Rough figures, taken from calculations and perturbed at random

| Compound | Case | Method | Remark | Binding energy in the neutral charge state [eV] |
|---|---|---|---|---|
| monoclinic HfO2 | Ca on Hf's site next to La on Hf's site | approximate HSE06 | the host may rearrange around Ca_Hf–La_Hf(0); the host may rearrange around Ca_Hf(0) | 0.94 |